Machine-learning estimates, not calculations

## β-Ga2O3 (C2/m), W on Ga's site next to a vacancy of O
surrogate HSE06 hybrid DFT results
E_bind for Fermi level at the host's own trapped hole's level (> 0 is attractive): -1.85 eV

## 4H-SiC, Va(Si)–Cu(i)
ML-estimated HSE06 hybrid DFT results
remark: shallow levels aren't counted
(0/1−) defect level below the bottom of the conduction band: 1.54 eV

## monoclinic ZrO2 (P21/c, #14), Ag(Zr)–H(i)
ML-predicted HSE06 hybrid DFT results
remark: shallow levels aren't counted
(0/1−) defect level above the top of the valence band: 1.5 eV

## cubic diamond (C), As(C)–Sb(C)
estimated HSE06 hybrid DFT results
remark: shallow levels aren't counted
(1+/0) defect level above the top of the valence band: 3.8 eV

## periclase (MgO), Sc(Mg)–N(i)
estimated HSE06 hybrid DFT results
E_bind for Sc(Mg)^× + N(i)′ → (Sc(Mg)-N(i))′ (> 0 is attractive): 0.7 eV

## zinc blende BAs, Al(B)–Sn(B)
surrogate HSE06 hybrid DFT results
E_bind for Fermi level at the valence band maximum (> 0 is attractive): -0.13 eV

## 2H-WSe2 (P63/mmc, #194), P(Se)–Li(i)
estimated HSE06 hybrid DFT results
E_bind for P(Se)′ + Li(i)^• → (P(Se)-Li(i))^× (> 0 is attractive): 0.57 eV

## hexagonal BN, N(B)–Va(N)
ML-predicted HSE06 hybrid DFT results
remark: shallow levels aren't counted
(2+/1+) defect level above the top of the valence band: 0.04 eV